Neural-network predictions for known or invented materials.

Formula & Space group & Functional & Predicted energy difference ΔE (absorption onset minus band gap) [eV] \\
\hline
CaV$_{3}$(SeO$_{4}$)$_{6}$ & P1 & ML-r2SCAN+U shifted to the HSE06 gap & 0.059 \\
MnSbO2Cl & I-4 & ML-r2SCAN+U+rVV10 shifted to the HSE06 gap & 0.187 \\
Na$_{2}$SiO$_{3}$ & Cmc2$_{1}$ & ML-r2SCAN shifted to the HSE06 gap & 0.802 \\
NaTe$_{2}$SbSe$_{4}$ & I$\bar{4}$2m & ML-r2SCAN shifted to the HSE06 gap & 0.277 \\
CsAlP$_{2}$SeS$_{6}$ & C2 & ML-r2SCAN+rVV10 shifted to the HSE06 gap & 0.186 \\
Rb$_{2}$VS$_{3}$ & Cmcm & ML-r2SCAN+rVV10 shifted to the HSE06 gap & 0.068 \\
C7H14ClNO6 & P-1 & ML-r2SCAN+rVV10 shifted to the HSE06 gap & 0.063 \\
BaMgCr2O8 & P21 & ML-r2SCAN shifted to the HSE06 gap & 0.042 \\
MgNiZrO4 & P2 & ML-r2SCAN+U shifted to the HSE06 gap & 0.150 \\
CsCeNiS$_{3}$ & Cmcm & ML-r2SCAN shifted to the HSE06 gap & 0.092 \\
Ga$_{4}$Fe$_{2}$S$_{3}$O$_{6}$ & P1 & ML-r2SCAN+rVV10 shifted to the HSE06 gap & 0.116 \\
Ba$_{4}$Sn$_{3}$VO$_{12}$ & I4/mmm & ML-r2SCAN+U shifted to the HSE06 gap & 1.151 \\